Machine-learning estimates, not calculations

ML-predicted r²SCAN+rVV10 predicts that Li(110) bonded to B-terminated ReB₂(0001) (remark: this method has passed no lab check, and failed one on pairs that react) has a work of separation of 2.76 J/m². ML-predicted r²SCAN+rVV10 predicts that SrO(100) [Fm-3m] on a Cs₂S₃(010) [Cmc2₁] substrate has a work of separation of 0.29 J/m². ML-predicted r²SCAN+rVV10 gives Ta₃B₂(100) [P4/mbm] on a CeO₂(110) [Fm-3m] substrate (remark: this method failed a lab check: work of separation) a work of separation of 2.71 J/m². ML-predicted r²SCAN+rVV10 gives Ir(100) [Fm-3m] on a RhSi(110) [P2₁3] substrate a work of separation of 4.77 J/m². ML-predicted r²SCAN+rVV10 predicts that C2/m Ni3Sn4(100) on Pmmn Cu3Sn(021) has a work of separation of 2.25 J/m². ML-predicted r²SCAN+rVV10 predicts that Fm-3m Co2FeAl(100) on Pm-3n W(100) has a work of separation of 5.04 J/m². ML-predicted r²SCAN+rVV10 predicts that V(110) bonded to YAlO₃(010) (remark: this method failed a lab check: a work of adhesion's change between two substrates) has a work of separation of 3.09 J/m². ML-predicted r²SCAN+rVV10 gives Nb(110) [Im-3m] on a SrPd₅(11-21) [P6/mmm] substrate a work of separation of 3.97 J/m². ML-predicted r²SCAN+rVV10 predicts that LaGa₂(10-11) [P6/mmm] on a ThOS(001) [P4/nmm] substrate (remark: this method failed a lab check: work of separation) has a work of separation of 0.98 J/m². ML-predicted r²SCAN+rVV10 predicts that PdTe₂(0001) [P-3m1] on a BaS₃(101) [P-42₁m] substrate (remark: this method failed a lab check: work of separation) has a work of separation of 0.38 J/m². ML-predicted r²SCAN+rVV10 predicts that Cu(111) bonded to RhSi(110) (remark: this method has passed no lab check, and failed one on pairs that react) has a work of separation of 3.09 J/m². ML-predicted r²SCAN+rVV10 gives WSi₂(101) [I4/mmm] on a HgIn(10-14) [R-3m] substrate a work of separation of 1.68 J/m². ML-predicted r²SCAN+rVV10 predicts that Sb₂Te(0001) [P-3m1] on an Y₅Ge₃(0001) [P6₃/mcm] substrate has a work of separation of 2.28 J/m². ML-predicted r²SCAN+rVV10 gives Ni₂Ge(100) [Pnma] on a MgAu(100) [Pm-3m] substrate a work of separation of 2.47 J/m². ML-predicted r²SCAN+rVV10 gives Pd(001) bonded to CoSi(110) (remark: this method has passed no lab check, and failed one on pairs that react) a work of separation of 3.92 J/m². ML-predicted r²SCAN+rVV10 gives LaCuO₃(11-20) [R-3c] on a Sr₂Ru₃O₁₀(10-1) [C2/m] substrate a work of separation of 1.11 J/m².